Machine-learning estimates, not calculations

Q: What does estimated HSE06 hybrid DFT give for Li on Zn's site next to interstitial Cu in wurtzite ZnO (space group P63mc)?
A: The pairing energy (energy cost of separating the pair) for Li_Zn^- + Cu_i^+ → (Li_Zn–Cu_i)^0 is 1.06 eV.

Task: estimate the ML-HSE06 hybrid DFT result for Mo on Zr's site next to interstitial F in monoclinic ZrO2 (space group P21/c).
Answer: pairing energy (energy cost of separating the pair) for Mo_Zr^0 + F_i^- → (Mo_Zr–F_i)^- 0.1 eV

Q: What does ML-predicted HSE06 hybrid DFT give for Cu_i-Se_O in sapphire (Al2O3)?
A: The pairing energy (energy cost of separating the pair) for Se_O^+ + Cu_i^2+ → (Se_O–Cu_i)^3+ is -0.14 eV.

Q: What does ML-HSE06 hybrid DFT give for Ni_i-F_i in rutile SnO2?
A: The pairing energy (energy cost of separating the pair) for F_i^0 + Ni_i^2+ → (F_i–Ni_i)^2+ is 0.58 eV.

Q: What does estimated HSE06 hybrid DFT give for Na_Hf-Lu_Hf in baddeleyite-type HfO2?
A: The pairing energy (energy cost of separating the pair) for Lu_Hf^- + Na_Hf^0 → (Lu_Hf–Na_Hf)^- is 0.49 eV.

Q: What does estimated HSE06 hybrid DFT give for a pair made of vanadium at an interstitial site and a substitutional C atom in diamond cubic Si (space group No. 227)?
A: The pairing energy (energy cost of separating the pair) for Fermi energy at the valence band edge is -0.03 eV.

Task: estimate the ML-HSE06 hybrid DFT result for aluminum at the gallium position complexed with boron at the zinc position in ZnGaInO4 (space group P2/m, #10) (chemically ordered alloy).
Answer: pairing energy (energy cost of separating the pair) for Al_Ga^0 + B_Zn^+ → (Al_Ga–B_Zn)^+ 0.03 eV

Task: estimate the ML-HSE06 hybrid DFT result for Zn_Si-F_O in alpha-quartz SiO2.
Answer: pairing energy (energy cost of separating the pair) for Fermi energy at the conduction band edge -0.93 eV

Task: estimate the ML-estimated HSE06 hybrid DFT result for Hf on La's site next to interstitial Co in hexagonal La2O3 (space group P-3m1).
Answer: pairing energy (energy cost of separating the pair) for neutral defects 0.82 eV

Q: What does ML-estimated HSE06 hybrid DFT give for Si on Al's site next to interstitial Cl in wurtzite AlN (space group P63mc)?
A: The pairing energy (energy cost of separating the pair) for Si_Al^+ + Cl_i^+ → (Si_Al–Cl_i)^2+ is -0.46 eV.

Task: estimate the ML-estimated HSE06 hybrid DFT result for Al on Si's site next to Re on Si's site in beta-Si3N4 (space group P63/m).
Answer: pairing energy (energy cost of separating the pair) for neutral defects 2.92 eV

Task: estimate the ML-estimated HSE06 hybrid DFT result for P_Ga-Cd_Ga in hexagonal GaN.
Answer: pairing energy (energy cost of separating the pair) for Cd_Ga^- + P_Ga^2+ → (Cd_Ga–P_Ga)^+ 1.18 eV

Q: What does surrogate HSE06 hybrid DFT give for Cu_i-Li_Ga in zinc-blende GaAs?
A: The pairing energy (energy cost of separating the pair) for neutral defects is 2.12 eV.

Task: estimate the ML-predicted HSE06 hybrid DFT result for Si on B's site next to Zr on B's site in h-BN (space group P63/mmc).
Answer: pairing energy (energy cost of separating the pair) for Fermi energy at the valence band edge -0.54 eV

Task: estimate the ML-predicted HSE06 hybrid DFT result for S on Ge's site next to interstitial Ni in diamond-cubic Ge (space group Fd-3m).
Answer: pairing energy (energy cost of separating the pair) for S_Ge^+ + Ni_i^0 → (S_Ge–Ni_i)^+ 0.26 eV

Task: estimate the ML-estimated HSE06 hybrid DFT result for S_i-Ti_Mo in molybdenite (MoS2) (space group No. 194).
Answer: pairing energy (energy cost of separating the pair) for Ti_Mo^2- + S_i^0 → (Ti_Mo–S_i)^2- 0.68 eV

Q: What does surrogate HSE06 hybrid DFT give for Be_Zr-B_Hf in ZrHfO4 (space group No. 7) (ordered alloy structure)?
A: The pairing energy (energy cost of separating the pair) for B_Hf^0 + Be_Zr^+ → (B_Hf–Be_Zr)^+ is 1.5 eV.

Task: estimate the surrogate HSE06 hybrid DFT result for Be_Si-Au_Si in 4H-SiC (space group No. 186).
Answer: pairing energy (energy cost of separating the pair) for Fermi energy at the valence band edge 0.68 eV

Q: What does ML-HSE06 hybrid DFT give for O_i-Li_i in cubic Y2O3 (space group No. 206)?
A: The pairing energy (energy cost of separating the pair) for neutral defects is 3.34 eV.

Q: What does estimated HSE06 hybrid DFT give for Re_Ga-C_O in monoclinic Ga2O3?
A: The pairing energy (energy cost of separating the pair) for C_O^0 + Re_Ga^2+ → (C_O–Re_Ga)^2+ is 1.01 eV.

Task: estimate the ML-predicted HSE06 hybrid DFT result for Ga_Ge-As_Ge in rutile GeO2.
Answer: pairing energy (energy cost of separating the pair) for neutral defects 3.97 eV

Q: What does ML-estimated HSE06 hybrid DFT give for C_i-Sr_C in C (space group No. 227)?
A: The pairing energy (energy cost of separating the pair) for Fermi energy at the conduction band edge is 1.53 eV.

Task: estimate the ML-predicted HSE06 hybrid DFT result for Va_In-Ba_In in zinc-blende InP.
Answer: pairing energy (energy cost of separating the pair) for Ba_In^- + Va_In^0 → (Ba_In–Va_In)^- 1.14 eV